Estimates, from a fitted model

For each compound: ML-estimated band gap [eV]; ML-estimated static dielectric constant; ML-estimated Debye temperature Θ_D [kelvins]; ML-estimated Young's modulus [GPa]
TiCu$_{2}$O$_{3}$F$_{2}$: 2.5 13.5 438 126
As$_{0.8}$P$_{0.2}$: 0.36 18.3 242 60
Ca2In2S5: 2.9 12.2 260 55
RbCsP1.84As0.16Se8: 2.2 8.8 143 18.3
Mo$_{2}$SBr$_{1.98}$Cl$_{0.02}$: 1.7 9.1 177 37.1
GaP$_{0.59}$Sb$_{0.41}$: 1.5 13.5 350 109
BaNaInS$_{3}$: 3.2 11.5 233 47.4
Ca$_{3}$Mn$_{2}$Se$_{1.4}$S$_{5.6}$: 1.5 12.9 293 64
Ag7Zn2O6: 1.5 10.2 185 42.1
Cu$_{0.5}$Ge$_{0.99}$Sn$_{0.01}$Pb$_{1.75}$S$_{4}$: 1.5 32.6 205 47.7
Ba$_{6}$Nd$_{3}$HfTa$_{3}$O$_{20}$: 4.4 35.6 370 169
K$_{0.1}$Cs$_{1.9}$SnSe$_{3}$: 2.2 7.8 119 16.6
Pb$_{0.7}$Sn$_{0.3}$Te: 0.12 457 178 62
K$_{3}$SmBr$_{6}$: 4.8 6.3 142 17.3
Ga$_{0.796}$In$_{0.204}$As$_{0.24}$Sb$_{0.76}$: 0.55 15.9 261 78
ZnAlCr$_{0.99}$Ga$_{0.01}$S$_{4}$: 2.1 11.3 391 113
Li$_{0.2}$Rb$_{0.8}$F: 10.0 6.9 245 35.9
GeCl3.8Br0.2: 5.3 3.79 142 11.0
Y$_{3}$Mg$_{2}$Sb$_{2.8}$As$_{0.2}$O$_{14}$: 4.7 14.9 544 218
Nd1.99Eu0.01SO2: 4.4 14.6 376 151
Cl$_{6}$Hg$_{4}$Se (Imm2): 3.1 13.9 118 21.5
ZnInAlTe$_{4}$: 1.8 10.9 198 47.0
BaLi$_{2}$SnO$_{4}$: 4.3 10.9 389 105
Sn0.17Ca0.83Se: 2.3 18.7 283 78